crystal	space group	functional	m* of holes parallel to the (001) plane [m_0]
ZrTiWO<sub>6</sub>	P-31c	ML-r2SCAN+U	4
La<sub>2</sub>MgSiO<sub>6</sub>	R-3	ML-r2SCAN	2.3
Sr3Sc2H2S5	I4/mmm	ML-r2SCAN	0.8
Ba<sub>4</sub>P<sub>2</sub>HBr	R-3m	ML-r2SCAN+rVV10	4
P21F21ClSn	R3	ML-r2SCAN+rVV10	7
NiGe(TlO3)2	R-3	ML-r2SCAN+U	2.7
Gd2SnAt2	P-3m1	ML-r2SCAN+rVV10	0.7
K<sub>2</sub>PtBrF<sub>5</sub>	I4mm	ML-r2SCAN+rVV10	5
Ra<sub>2</sub>ZnTeO<sub>6</sub>	P6<sub>3</sub>mc	ML-r2SCAN	2.7
Mg3TeO6	R3	ML-r2SCAN	7
K3NiH5	P4/mbm	ML-r2SCAN	25
CsLi2SbS4	I-42m	ML-r2SCAN+rVV10	2.0
Ba3Tm2O5I2	I4/mmm	ML-r2SCAN	0.9
RbCsAl<sub>2</sub>Br<sub>8</sub>	R-3	ML-r2SCAN+rVV10	8
Rb<sub>2</sub>Li<sub>2</sub>PtS<sub>4</sub>	P4<sub>2</sub>/mcm	ML-r2SCAN+rVV10	1.4
ZnSe<sub>2</sub>O<sub>6</sub>F<sub>2</sub>	P-3	ML-r2SCAN+rVV10	4
NaLuS<sub>2</sub>O<sub>8</sub>	I-4	ML-r2SCAN	6
AgRhPbCl6	P-31c	ML-r2SCAN+rVV10	3
magnesium fluorosulfate	P-3	ML-r2SCAN+rVV10	8
HgMn(SCN)<sub>4</sub>	I-4	ML-r2SCAN	8
Tl<sub>2</sub>ZrF<sub>6</sub>	R-3	ML-r2SCAN+rVV10	2.4
Ca2HgH6	P-3m1	ML-r2SCAN	0.5
Li<sub>2</sub>MnPS<sub>4</sub>	I-4	ML-r2SCAN	4
BiGaCrO6	P42nm	ML-r2SCAN	7